These calculated values have been blurred a little, so none is exact

compound, space group, case, functional, remark, result
alpha-Al2O3, R-3c, Hf on Al's site next to interstitial H, approximate DFT-HSE06, -, "association energy (Hf_Al⁻ + H_i⁻ → (Hf_Al–H_i)²⁻, positive means attraction) 0.78 eV"
cubic yttrium oxide, Ia-3, N–F defect pair (N_O–F_O), approximate DFT-HSE06, F_O–N_O(+5) may not be converged, "association energy (F_O⁺ + N_O⁴⁺ → (F_O–N_O)⁵⁺, positive means attraction) -1.34 eV"
monoclinic hafnium oxide, -, Sc–N defect pair (Sc_Hf–N_O), approximate DFT-HSE06, -, "association energy (neutral defects, positive means attraction) 2.49 eV"
ordered Hf0.5Zr0.5O2, Pc, "vacancy–Al defect pair (v_O–Al_Zr), an ordered alloy", approximate DFT-HSE06, -, "association energy (Al_Zr⁰ + v_O²⁺ → (Al_Zr–v_O)²⁺, positive means attraction) 0.58 eV"
wurtzite GaN, P63mc, O on N's site next to Sc on Ga's site, approximate DFT-HSE06, -, "association energy (neutral defects, positive means attraction) 0.38 eV"
wurtzite aluminum nitride, P63mc, vacancy–O defect pair (v_Al–O_N), approximate DFT-HSE06, v_Al can rearrange into a lower defect, "association energy (neutral defects, positive means attraction) 5.41 eV"
monoclinic zirconia, P21/c, Ta–Sr defect pair (Ta_Zr–Sr_Zr), approximate DFT-HSE06, the host may rearrange around Sr_Zr–Ta_Zr(+1); the host may rearrange around Sr_Zr(+2), "association energy (Fermi level at the host's own trapped hole's level, positive means attraction) -0.17 eV"
InGaZnO4, P2/m, "Li on Zn's site next to a vacancy of Ga, an ordered alloy", approximate DFT-HSE06, the host may rearrange around Li_Zn–v_Ga(+2); Li_Zn–v_Ga can rearrange into a lower defect; the host may rearrange around v_Ga(0); v_Ga can rearrange into a lower defect, "association energy (Li_Zn⁺ + v_Ga⁰ + h⁺ → (Li_Zn–v_Ga)²⁺, positive means attraction) 2.76 eV"
zinc-blende gallium arsenide, -, H–Cu defect pair (H_i–Cu_Ga), approximate DFT-HSE06, -, "association energy (E_F at the VBM, positive means attraction) 0.82 eV"
alpha-quartz SiO2, P3221, Ge on Si's site next to Ge on Si's site, approximate DFT-HSE06, -, "association energy (Ge_Si⁰ + Ge_Si⁰ → (Ge_Si–Ge_Si)⁰, positive means attraction) 0.14 eV"
β-gallium oxide, -, O–Hf defect pair (O_i–Hf_Ga), approximate DFT-HSE06, -, "association energy (E_F at midgap, positive means attraction) 0.48 eV"
3C-silicon carbide, F-43m, vacancy–B defect pair (v_Si–B_Si), approximate DFT-HSE06, B_Si–v_Si can rearrange into a lower defect; v_Si can rearrange into a lower defect, "association energy (B_Si⁻ + v_Si⁰ → (B_Si–v_Si)⁻, positive means attraction) -0.49 eV"
C, Fd-3m, B on C's site next to interstitial C, approximate DFT-HSE06, -, "association energy (neutral defects, positive means attraction) 2.9 eV"
rhombohedral lanthanum aluminate, -, H–vacancy defect pair (H_i–v_Al), approximate DFT-HSE06, the host may rearrange around v_Al–H_i(+2); the host may rearrange around v_Al(+1), "association energy (v_Al⁺ + H_i⁺ → (v_Al–H_i)²⁺, positive means attraction) 1.61 eV"
bixbyite indium oxide, Ia-3, H–Ti defect pair (H_i–Ti_In), approximate DFT-HSE06, -, "association energy (Ti_In⁺ + H_i⁺ → (Ti_In–H_i)²⁺, positive means attraction) 0.15 eV"
wurtzite ZnO, P63mc, F on O's site next to F on O's site, approximate DFT-HSE06, -, "association energy (neutral defects, positive means attraction) -0.64 eV"